NbO(110)–Sb(0001) interface; ML-r2SCAN+rVV10 (remark: this method failed a lab check); interfacial work of separation 1.79 J/m²
SrO(110)–Cr(110) interface; ML-r2SCAN+rVV10 (remark: this method failed a lab check); interfacial work of separation 1.84 J/m²